Throughout this document, values are a machine-learned model's estimates of what the named functional would produce, not calculations or measurements. Some random noise has been added.

The Eb (neutral defects, energy cost of separating the pair) obtained with ML-HSE06 for a W interstitial adjacent to a B interstitial in diamond-cubic Ge is 1.7 eV.
ML-HSE06 puts the E_b for neutral defects (energy cost of separating the pair) for substitutional lithium adjacent to substitutional vanadium in diamond-cubic germanium at 2.18 eV.
The ML-HSE06 data give the binding energy Eb for neutral pair from neutral constituents (positive = bound) for an Al–Ti defect pair (Alᵢ–Ti(Si)) in Si as 1.97 eV.
Within ML-HSE06, the pair binding energy (neutral defects, isolated defects minus complex) for Ta on Ge's site next to vanadium on Ge's site in diamond-cubic Ge (Fd-3m) comes to 0.9 eV.
Note on a Mo–Pt defect pair (Mo(i)–Pt(Ge)) in diamond-cubic germanium: E_bind for neutral pair from neutral constituents (energy released on pairing) with ML-HSE06 is 2.23 eV.
Entry for the Co_{Si}-Ta_{Ge} complex in zinc-blende SiGe (chemically ordered alloy): ML-HSE06 binding energy Eb (neutral defects, positive means attraction) = about 2.52 eV.
For interstitial copper held at a vacancy decorated with one N on adjacent substitutional sites in Ge (germanium) (remark: all defects neutral), the binding energy of the added interstitial at the ML-HSE06 level of theory is 3.2 eV.
What does ML-HSE06 give for the binding energy of the complex (neutral pair from neutral constituents, positive if bound) of magnesium replacing silicon complexed with iron replacing silicon (MgSi–FeSi) in zinc blende Si$_{0.5}$Ge$_{0.5}$ (F$\bar{4}$3m, no. 216, chemically ordered alloy)? 0.5 eV.
At the ML-HSE06 level, the complex binding energy (positive = bound) for neutral pair from neutral constituents for the H_Ge–Li_Ge center in zincblende Si0.5Ge0.5 (F-43m, an ordered alloy) is 1.8 eV.
